1. cubic DyH2(111) on top of rhombohedral InGaZnO4(11-20): ML-r2SCAN+rVV10 (remark: this method failed a lab check) work per unit area to separate the interface into two free surfaces 2.0 J/m^2
2. amorphous Ge13Pb9As78: ML-r2SCAN+rVV10 (remark: a learned potential made the glass) formation energy E_f 0.1 eV per atom
3. monoclinic ordered PmIn0.6Ga0.4Pd2 (Cm): ML-PBEsol (remark: 4f levels left out) estimated electronic band gap 0.0 eV
4. orthorhombic ZnMgTe2O7 (Ama2), substitutional N on the O site (NO): ML-DD-RSH-CAM (remark: further charges may be stable) charge-state transition level (+1/0) referenced to the VBM 2.4 eV
5. rhombohedral TaFeO2 (R-3m): ML-HSE06 estimated electronic band gap 0.0 eV
6. Se53Ge27As20 glass: an ML model of a learned potential dens. 4.3 g/cc
7. tetragonal Cd8W (I4/mmm): ML-r²SCAN plasma energy ħω_p 4.6 eV
8. PaTaC2 (Pnma): ML-r²SCAN shear modulus 149 GPa
9. (010) monoclinic MgCaB2O5 surface (P21/c): ML-r²SCAN ionization potential 6.2 eV
10. (100) monoclinic ordered AgHg0.5Mg0.5AsS surface (C2): ML-r2SCAN+rVV10 ionization potential 5.0 eV
11. HgTiO3 (C2/m): ML-HSEsol estimated electronic band gap 3.4 eV
12. orthorhombic Ta6BaO16 (Amm2), substitutional Fe on the Ta site (FeTa): an ML model of the study of a defect (r2SCAN, against HSE06's band edges) (remark: further charges may be stable) defect formation energy (DFE) with E_F at the center of the band gap, under defect-favoring growth conditions 1.1 eV
13. bilayer GeTaSe4: ML-r2SCAN+rVV10 (remark: this method failed a lab check) energy per unit area required to separate the layers 0.32 J/m^2
14. CuPd(110) on LiF(001) (rock salt structure): ML-r2SCAN+rVV10 (remark: this method failed a lab check) reversible work per unit area to separate the interface into two free surfaces 0.5 J/m^2
15. orthorhombic Au3Mg2Ba (Cmcm), neutral Mg vacancy (VMg), Mg-rich limit: ML-r²SCAN ΔE_f 1.5 eV
16. single-layer SnS in contact with Tl(0001): ML-r2SCAN+rVV10 with HSE06 band edges (remark: this method failed a lab check) Φ_Bn 0.6 eV
17. cubic CaS (calcium sulfide) (Fm-3m), S interstitial (S_i), at the defect's most favorable μ limit: ML-r2SCAN with HSE06 band edges (remark: further charges may be stable) formation energy for E_F in the middle of the band gap 2.1 eV
18. trigonal SnIn2SrN4 (P3121): ML-HSE06 estimated electronic band gap 1.3 eV
19. Ni(001) bonded to Zr-terminated 211 MAX-structured Zr2SnC(0001): ML-r2SCAN+rVV10 (remark: this method failed a lab check) reversible work per unit area to separate the interface into two free surfaces 5.0 J/m^2
20. cubic CdNaRb2F6 (Fm-3m): ML-r²SCAN plasma energy ħω_p 0.9 eV
21. O-terminated diamond(110)–LaIr5 interface: ML-r²SCAN interfacial energy γ 0.4 J/m^2
22. SiO2-Al2O3-La2O3-Ta2O5 glass (molar ratio 75:14.4:6.2:4.4): ML-HSE06 (remark: a learned potential made the glass) estimated gap with tail states 5.5 eV
23. amorphous Y65Zr24Si11 oxynitride with 27% N: ML-r2SCAN+rVV10 (remark: a learned potential made the glass) E-modulus 116 GPa
24. Ti2PdPtSn2 (Pm): ML-r²SCAN hole effective mass 1.6 m_e